Estimates, from a fitted model

# ML-estimated average volume per atom [Å³]; ML-estimated Young's modulus [gigapascals]; ML-estimated formation enthalpy [eV/atom]; ML-estimated modulus of compression [GPa]; ML-estimated coefficient of thermal conductivity [W/(m K)]
RbS7Br2 is 27.9, 15.1, -0.38, 10, 0.97
SbH8C10SBr3O is 14.62, 11.9, -0.07, 9, 1.65
Rb6Cl4O is 33.4, 22.6, -1.9, 18, 0.77
Al2DyGe2 is 20.6, 97, -0.50, 80, 32.1
Ba3As3BrO10 is 17.35, 71, -2.4, 61, 1.69
BiSBr0.15Cl0.85 (Pnma) is 25.6, 37.0, -0.68, 31, 0.77
H10BrO6Se (P41) is 10.65, 23.1, -0.9, 20, 1.01
Sc5SrRbO9 is 13.41, 173, -3.6, 130, 2.76
Mn6Ba10Sb13 is 33.9, 51, -0.9, 34, 1.27
Ti6Ca2O13 is 11.80, 159, -3.3, 130, 2.11
AgMn2Ru2Si4Br2O24 is 15.87, 54, -1.6, 43, 2.69
GaRbK2As2 is 32.1, 27.1, -0.61, 21, 0.89
Rb6Sb2C2Se2Cl8O is 30.4, 16.2, -1.3, 13, 0.414
Mo9Na3O44PZr is 17.05, 38.6, -1.6, 29, 1.82
TaScMgBa2O3 is 20.1, 102, -2.3, 71, 1.78
Au2Fe4GaGd4 is 19.44, 99, -0.39, 90, 7.0
Pt3Hf4BaO12 is 12.44, 199, -2.7, 210, 3.46
AlGdBaO4 is 14.58, 147, -3.6, 110, 2.21
K0.98Rb0.02NO3 is 15.88, 20.0, -1.0, 16, 1.33
Cd3Li2SbF5 is 15.49, 53, -2.1, 52, 1.40
BiH4PO4ClN is 11.96, 45.0, -1.3, 34, 0.97
Fe3BSe4Cl28 is 27.4, 13.7, -0.70, 11, 1.08
In2Ti2O7 is 11.31, 232, -2.6, 210, 2.46
ErTaTe2O8 is 14.00, 118, -2.3, 74, 1.24
SrSi2N2O2 is 12.65, 164, -2.4, 110, 4.62
AlGdRb2Si4O12 is 15.12, 98, -3.2, 72, 1.98
Mo21Cs4Te25 is 27.9, 41.5, -0.43, 29, 1.70
As2InNaNiO11 is 14.46, 61, -1.3, 43, 2.66
NdLaO4 is 14.73, 154, -3.3, 140, 2.59
NaCrRbF6 is 15.38, 35.2, -2.9, 25, 1.72
As4AgOF9 is 15.75, 21.6, -1.9, 18, 0.69
TaCs3H12Se4O4 is 17.23, 16.3, -0.9, 13, 0.81